Estimates, from a fitted model

# ML-estimated highest phonon frequency [wavenumbers]
CuCsS2O8: 1289
Sn0.299Ge0.6976Te: 140
RuLu3PO9: 1017
Rb6Cl4O: 270
GaAs0.91P0.09: 337
KN8: 2161
MnCaNb2O7: 842
LiFeH2PtO5: 1559
O12RbSmTa4: 923
Na0.53Ag0.47Br: 129
Fe2Ge0.92Sn0.08O4: 767
GaSrGeH: 1143
europium hafnate: 733
CeHf3F15: 660
cesium ozonide: 1188
Ca2P2PdO8: 1142